ML estimates for materials that may not exist (not calculations)

[ML-DD-r²SCANH with spin-orbit coupling] In₂TlCsTe₃ (space group C2/m): estimated Eg = 1.53 eV
[ML-HSE06] Sc₂Se₂S (space group P-1): estimated Eg = 1.70 eV
[ML-HSE06] Ta₃PTe₃ (space group P2₁/m): estimated Eg = 0.00 eV
[ML-GW (G0W0@r²SCAN)] Co(IO3)4 (space group P21): estimated Eg = 3.08 eV
[ML-HSE06] STAS (TaAl₃Sr₃Si₂O₁₄): estimated Eg = 6.29 eV
[ML-HSE06] Co₃O₄F₂ (space group Pc): estimated Eg = 1.23 eV
[ML-HSE06] K2Ba5F12 (space group R-3m): estimated Eg = 7.70 eV
[ML-HSEsol] HgNa₂GeSe₄ (space group P1): estimated Eg = 2.21 eV
[ML-HSE06] AlHoGe₂O₇ (space group P2₁/c) (remark: 4f levels left out): estimated Eg = 5.49 eV
[ML-HSE06] CaCo2O2(PO4)2 (space group Fddd): estimated Eg = 0.30 eV
[ML-HSE06] Si₄Ge₄H₂IBr₁₂ (space group C2/m): estimated Eg = 2.32 eV
[ML-HSE06] Ta₂La₂O₇F₂ (space group C2/m): estimated Eg = 4.96 eV
[ML-G0W0 with spin-orbit coupling] Sn₃Cu₅CdHf₃Te₄S₁₂ (space group P-1): estimated Eg = 0.68 eV
[ML-HSE06] CaLiSb₂O₆F (space group Imma): estimated Eg = 3.88 eV
[ML-HSE06] Al2SiTe (space group Pna21): estimated Eg = 1.69 eV
[ML-HSE06] YbNa₁₀Ge₁₂ (space group I-43m): estimated Eg = 0.99 eV